Estimated by a model fitted to DFT

When Be on Al's site next to Cd on Al's site in α-Al2O3 in R-3c is calculated with ML-HSE06 (remark: shallow levels aren't counted), the charge-state transition level (-1/-2) referenced to the VBM is 1.9 eV.

We ran surrogate HSE06 on a substitutional platinum impurity next to interstitial vanadium in Si (remark: shallow levels aren't counted) and found that its charge-state transition level (+2/+1) referenced to the VBM is 0.04 eV.

When interstitial cobalt next to interstitial lithium in beta-Ga2O3 in C2/m, #12 is calculated with ML-predicted HSE06, the pair binding energy for (Co_i-Li_i)⁺³ from Co_i⁺² + Li_i⁺¹ (energy released on pairing) is -0.68 eV.

We ran ML-HSE06 on Al on Hf's site next to interstitial N in monoclinic HfO2 in P21/c and found that its pair binding energy for (Al_Hf-N_i)⁺¹ from Al_Hf⁻¹ + N_i⁺² (energy released on pairing) is 1.98 eV.

When Sn on Ga's site next to interstitial Ni in wurtzite GaN in P63mc is calculated with surrogate HSE06, the pair binding energy for (Sn_Ga-Ni_i)⁺¹ from Sn_Ga⁺¹ + Ni_i⁰ (energy released on pairing) is 0.05 eV.

When Fe migration by the interstitial mechanism in ZrO2 in P21/c (monoclinic, charge +2) is calculated with ML-r2SCAN, the migration barrier is 3.26 eV.

We ran estimated HSE06 on lanthanum replacing aluminum next to interstitial carbon in AlN and found that its pair binding energy for (La_Al-C_i)⁺⁴ from La_Al⁰ + C_i⁺⁴ (energy released on pairing) is 0.93 eV.

When the niobium–vacancy pair moving on the carbon sublattice in 4H-SiC (charge state -1) is calculated with surrogate r2SCAN, the migration barrier is 4.34 eV.

We ran estimated HSE06 on Ru on Ge's site next to interstitial Li in diamond-cubic Ge in Fd-3m and found that its pair binding energy for (Ru_Ge-Li_i)⁺² from Ru_Ge⁺¹ + Li_i⁺¹ (energy released on pairing) is -0.06 eV.